# Output of a DFT surrogate for possibly hypothetical materials (not calculations)

HfTiN (P3m1) | ML-DFT (r2SCAN) | interband ε2 (0.5 eV) 21.8
intermetallic Nb3Cr2In (No. 194) | ML-DFT (r2SCAN) | interband ε2 (0.5 eV) 66
Ag5AuZn2 (Pbam) | ML-DFT (r2SCAN) | interband ε2 (0.5 eV) 82
Fe16Lu3Mo8Re4W2 (No. 12) | ML-DFT (r2SCAN) | interband ε2 (0.5 eV) 106
Sr3Y8MgCo4 (I4/mmm) | ML-DFT (r2SCAN) | interband ε2 (0.5 eV) 53
Ca2Mg2NiRh3Se (No. 215) | ML-DFT (r2SCAN) | interband ε2 (0.5 eV) 50
lanthanum platinum zinc silicide La2Pt4ZnSi3 (No. 115) | ML-DFT (r2SCAN) | interband ε2 (0.5 eV) 67
intermetallic Ba3SrCu (No. 11) | ML-DFT (r2SCAN) | interband ε2 (0.5 eV) 55
copper nickel germanide CuNi3Ge2 (No. 26) | ML-DFT (r2SCAN) | interband ε2 (0.5 eV) 59
AuSb2V2 (No. 127) | ML-DFT (r2SCAN) | interband ε2 (0.5 eV) 32.9
CaTiN2 (I41/amd) | ML-DFT (r2SCAN) | interband ε2 (0.5 eV) 4.21
barium hafnium yttrium selenide Ba3Hf3YSe8 (No. 166) | ML-r2SCAN+rVV10 | interband ε2 (0.5 eV) 18.6
strontium zinc germanide Sr3Zn4Ge4 (No. 12) | ML-DFT (r2SCAN) | interband ε2 (0.5 eV) 14.7
intermetallic Sr2Ag3Zn (No. 166) | ML-DFT (r2SCAN) | interband ε2 (0.5 eV) 70
intermetallic CuZnIn4 (No. 57) | ML-DFT (r2SCAN) | interband ε2 (0.5 eV) 148
Sr2Ba3Ga5Si5 (P-6m2) | ML-DFT (r2SCAN) | interband ε2 (0.5 eV) 17.1
intermetallic FeInGa2 (No. 123) | ML-DFT (r2SCAN) | interband ε2 (0.5 eV) 27.5
intermetallic NiPdPt (No. 166) | ML-DFT (r2SCAN) | interband ε2 (0.5 eV) 93
intermetallic BaCu2Ga2Al (No. 63) | ML-DFT (r2SCAN) | interband ε2 (0.5 eV) 31.3
intermetallic La3Pd2AgIn3 (No. 189) | ML-DFT (r2SCAN) | interband ε2 (0.5 eV) 37.6
zinc niobium selenide Zn2Nb2Se5 (No. 12) | ML-DFT (r2SCAN) | interband ε2 (0.5 eV) 10.8
intermetallic La3Ni2VSn3 (No. 189) | ML-DFT (r2SCAN) | interband ε2 (0.5 eV) 31.5
Li6Sc5Ga8Cu3 (P-3m1) | ML-DFT (r2SCAN) | interband ε2 (0.5 eV) 53
intermetallic Ti6FePd2 (No. 189) | ML-DFT (r2SCAN) | interband ε2 (0.5 eV) 88
La2Pd15Ag2 (R-3m) | ML-DFT (r2SCAN) | interband ε2 (0.5 eV) 91
yttrium tantalum boride YTa2B6 (No. 191) | ML-DFT (r2SCAN) | interband ε2 (0.5 eV) 33.0
intermetallic Y2Mg3Ag4 (No. 164) | ML-DFT (r2SCAN) | interband ε2 (0.5 eV) 94
TiNbGa8Ni5Ir5 (R-3m) | ML-DFT (r2SCAN) | interband ε2 (0.5 eV) 65
barium samarium copper arsenide Ba4SmCu2As5 (No. 123) | ML-DFT (r2SCAN) | interband ε2 (0.5 eV) 4.02
intermetallic Ba2Pt4ZnIn3 (No. 115) | ML-DFT (r2SCAN) | interband ε2 (0.5 eV) 67
Al3Ga3Nb3PdV3Y2 (No. 69) | ML-DFT (r2SCAN) | interband ε2 (0.5 eV) 52
Pd9CuSn2 (P4/mmm) | ML-DFT (r2SCAN) | interband ε2 (0.5 eV) 95